The (001) surface of Ta6Ti3Sn (space group I4/mmm) was studied in ML-r2SCAN, where its surface energy per unit area equals 1.79 J/m^2.
A (010)-oriented surface of monoclinic Sr₇Ho₆Co₂₇Cu₂Au₄ (space group Cm) was studied in ML-r2SCAN, where its surface energy per unit area equals 0.99 J/m^2.
Within ML-r²SCAN+rVV10, a (001)-oriented surface of monoclinic BaAl₄Te₇ (space group Pc) is found to have a surface energy per unit area of 0.44 J/m^2.
Within ML-r2SCAN, a (001)-oriented surface of orthorhombic CoAsP (space group Pbca) is found to have a surface energy per unit area of 1.25 J/m^2.
Within ML-r²SCAN+rVV10, a (001)-oriented surface of tetragonal SrTl₂Bi (space group P4/mmm) is found to have a surface energy per unit area of 0.60 J/m^2.
Within ML-r²SCAN+rVV10, the (10-1) surface of Zn4(P2S6)3 (space group C2/m) is found to have a surface energy per unit area of 0.18 J/m^2.
The (213) surface of K2RaNb2O7 (space group I4/mmm) was studied in ML-r2SCAN, where its surface energy per unit area equals 0.81 J/m^2.
A (112̄0)-oriented surface of rhombohedral Ca₂Pd₃Ge (space group R3̄m) was studied in ML-r²SCAN+rVV10, where its surface energy per unit area equals 1.32 J/m^2.